Q: What does ML-HSE give for Ba2SnO4 (space group Pnma)?
A: The high-frequency dielectric constant is 3.39.